# ML estimates for possibly hypothetical materials (not first-principles results)

ScPdCu4 in F-43m by ML-r²SCAN => interband contribution to ε2 at 1.25 eV 18
SnSc2Al4 in Immm by ML-r²SCAN => interband contribution to ε2 at 1.25 eV 32
La4Al6ZnBAu8 in R3m by ML-r²SCAN => interband contribution to ε2 at 1.25 eV 22
ZrTaB2 in Amm2 by ML-r²SCAN => interband contribution to ε2 at 1.25 eV 17